Estimates from a network trained on simulations for known or invented materials (not calculations):

ML-DFT-r2SCAN run on Sb1 Se15 V16 (Cm), (11-1) face finished: work function φ = 4.41 eV
ML-DFT-r2SCAN run on Au1 Ga1 S1 Te1 (P-1) finished: electronic dielectric permittivity ε_el (r2SCAN meta-GGA) = 7.64
ML-r2SCAN+rVV10 run on amorphous S22Sb29Se30Te19 (remark: a learned potential made the glass) finished: Young's modulus = 19.5 GPa
ML-r2SCAN+rVV10 with HSE06 band edges run on P-3m1 CaI2(0001) on R-3m RbLuSe2(10-14) finished: VBM of CaI2 relative to RbLuSe2 = -2.18 eV
ML-r2SCAN with HSE06 band edges run on Br3 Li6 N1 (Ibca), manganese dopant on a lithium site (MnLi) (remark: further charges may be stable) finished: (1+/0) thermodynamic transition level above the valence band edge = 2.62 eV
ML-DFT-HSE06 run on F5 O10 Rb5 S2 Se3 (P-1), fluorine vacancy (VF) (remark: further charges may be stable) finished: (0/1-) thermodynamic transition level above the valence band edge = 3.46 eV
ML-r2SCAN+rVV10 with HSE06 band edges run on film of Co (0001) on fluorite-structured CaF2 (110) finished: n-SBH = 4.28 eV
ML-r2SCAN, quasi-harmonic to first order run on cobalt monotelluride (CoTe) (P4/mmm) finished: direction-averaged linear expansion coefficient α_L(300 K) computed with the r2SCAN functional = 17.6 ppm/K
ML-r2SCAN+rVV10 run on Al1 Be1 In1 Te4 (Pmna) (remark: without LO-TO splitting) finished: highest optical phonon frequency at Γ = 477 cm^-1
ML-r2SCAN+rVV10 run on film of TiN (001) on MnP-structured PtSi (210) (remark: this method failed a lab check) finished: interface separation energy = 1.64 J/m2
ML-DFT-r2SCAN run on ZnTiO3 (R3c) (remark: without LO-TO splitting) finished: highest optical phonon frequency at Γ = 783 cm^-1
ML-DFT-r2SCAN run on amorphous SiO2/HfO2 with an oxide layer of U, at 10.9×10¹⁴ cations/cm² (remark: a learned potential made the glass; this method failed a lab check; the HfO2 is largely crystalline) finished: gate threshold voltage shift = -0.257 V
ML-r2SCAN+rVV10 run on amorphous Ge31Sb25Te44 (remark: a learned potential made the glass) finished: density = 5.70 g cm⁻³
ML-r2SCAN+U run on Co3 Mn3 O16 Pb2 (Cm) finished: average electron effective mass = 5.5 m₀
ML-r2SCAN+rVV10 run on TiPO3F homobilayer (remark: this method failed a lab check) finished: separation energy per unit area = 0.373 J/m2
ML-DFT-r2SCAN run on Al1 Mg1 Rh6 Sc9 (P4/mmm) finished: predicted VBM–CBM gap = 0.00 eV
ML-DFT-HSE06 run on Cd1 Tb2 Te4 (Fd-3m) (remark: 4f levels left out) finished: predicted VBM–CBM gap = 0.62 eV
ML-DFT-r2SCAN run on film of largely disordered LuTi on amorphous HfO2, with 2 interfacial O atoms per nm² (remark: a learned potential made the glass) finished: unrelaxed work of adhesion = 4.53 J/m2
ML-DFT-HSE06 run on Ba1 Cr1 F8 In2 (P-1) finished: high-frequency dielectric constant = 2.67
ML-HSE06 with spin–orbit coupling run on InxGa1−xAs (x = 0.625)/AlAs interface, (110) orientation, at the in-plane lattice constant of InP (remark: this method failed a lab check) finished: CBM of AlAs relative to In0.625Ga0.375As = 0.77 eV
ML-DFT-r2SCAN run on zinc metagermanate (ZnGeO3) (Pnma), (140) face finished: E_surf = 1.20 J/m2
ML-DFT-r2SCAN run on Al1 Mo1 V2 (Ama2), (100) face finished: work function φ = 4.16 eV
ML-HSE06 with spin–orbit coupling run on GaP/AlAs0.5625P0.4375 on GaAs(001) (remark: this method failed a lab check) finished: VBM of GaP relative to AlAs0.5625P0.4375 = 0.44 eV
ML-DFT-r2SCAN run on Al0.68Si0.32O0.83N0.553 glass (remark: a learned potential made the glass) finished: predicted E_gap (incl. tail states) = 3.21 eV